These calculated values have been blurred a little, so none is exact.

The approximate r2SCAN (VASP, relaxed) result for the shift of the electron barrier of the Se-doped a-Ti0.50(Si,Ge)0.50/Si0.5Ge0.5 junction (dopant in place of Ge at film site 1, adjacent to 3 Ti and 3 Ge, sample 2) is about 0.0 eV.
For N on O's site in θ-Al2O3 (C2/m), approximate HSE gives the transition level below conduction band (0/-1) as about 4.0 eV.
Here the valence band offset (In0.5Al0.5As less In0.5Ga0.5As) for the In0.5Al0.5As/In0.5Ga0.5As(001) interface is given by approximate r²SCAN as -0.1 eV.
Property: metastable transition level below conduction band (-4/-5); system: a Hf–P defect pair (Hf_Si–P_Si) in β-silicon nitride (P63/m) (remark: some electrons of Hf_Si–P_Si(-5) may be the host's own; Hf_Si–P_Si(-5) may not be converged); approximate HSE value: 1.30 eV.
System: a Ga–Ga defect pair (Ga_Ge–Ga_Ge) in rutile germanium dioxide (P42/mnm); functional: approximate PBE0; transition level above valence band (0/-1): about 0.9 eV.
The metastable transition level below conduction band (0/-1) for a F–Y defect pair (F_O–Y_Zr) in ZrSiO4 (zirconium silicate) (I41/amd), according to approximate HSE, is about 1.1 eV.
The entry for a Ca–H defect pair (Ca_Hf–H_i) in monoclinic hafnium oxide (P21/c) records the approximate HSE metastable transition level above valence band (0/-1) as about 0.44 eV.
In approximate PBE0, the transition level above valence band (+1/-1) associated with a Cl–O defect pair (Cl_O–O_i) in m-zirconia is 2.52 eV.
